ML estimates for materials that may not exist (not calculations)

| crystal | theory | remark | result |
|---|---|---|---|
| AlAs0.75Sb0.25/GaAs on InP(001) | ML-HSE06 + SOC | this method failed a lab check | E_c(GaAs) - E_c(AlAs₀.₇₅Sb₀.₂₅) -0.46 eV |
| MgSe/In₀.₂₅Al₀.₇₅As₀.₅₆₂₅Sb₀.₄₃₇₅ on a (001) InP substrate | ML-HSE06 + SOC | this method failed a lab check | E_c(In₀.₂₅Al₀.₇₅As₀.₅₆₂₅Sb₀.₄₃₇₅) - E_c(MgSe) 0.12 eV |
| In₀.₀₆₂₅Al₀.₈₇₅Ga₀.₀₆₂₅As/Ge on a (001) Zn₀.₈₇₅Cd₀.₁₂₅Se substrate | ML-HSE06 + SOC | this method failed a lab check | E_c(Ge) - E_c(In₀.₀₆₂₅Al₀.₈₇₅Ga₀.₀₆₂₅As) -0.17 eV |
| Ga₀.₂₅In₀.₇₅As/Ga₀.₆₂₅Al₀.₃₇₅As on a (001) InAs substrate | ML-HSE06 + SOC | this method failed a lab check | E_c(Al₀.₃₇₅Ga₀.₆₂₅As) - E_c(In₀.₇₅Ga₀.₂₅As) 0.55 eV |
| Ga₀.₃₁₂₅Al₀.₆₈₇₅As/AlSb₀.₁₂₅As₀.₈₇₅ on a (001) AlP substrate | ML-HSE06 + SOC | this method failed a lab check | E_c(AlAs₀.₈₇₅Sb₀.₁₂₅) - E_c(Al₀.₆₈₇₅Ga₀.₃₁₂₅As) -0.27 eV |
| Ga₀.₆₂₅In₀.₃₇₅As/MgSe₀.₇₅S₀.₂₅ on a (001) GaAs substrate | ML-HSE06 + SOC | this method failed a lab check | E_c(MgS₀.₂₅Se₀.₇₅) - E_c(In₀.₃₇₅Ga₀.₆₂₅As) 0.77 eV |
| Hg0.375Zn0.625S0.625Se0.375/Zn0.875Cd0.125S0.3125Se0.6875 on ZnS(001) | ML-HSE06 + SOC | this method failed a lab check | E_c(Zn₀.₈₇₅Cd₀.₁₂₅S₀.₃₁₂₅Se₀.₆₈₇₅) - E_c(Hg₀.₃₇₅Zn₀.₆₂₅S₀.₆₂₅Se₀.₃₇₅) 0.78 eV |
| Al₀.₆₈₇₅In₀.₃₁₂₅N/Al₀.₈₇₅In₀.₁₂₅N on a (0001) ZnO substrate | ML-HSE06 + SOC | this method failed a lab check | E_c(In₀.₁₂₅Al₀.₈₇₅N) - E_c(In₀.₃₁₂₅Al₀.₆₈₇₅N) 0.82 eV |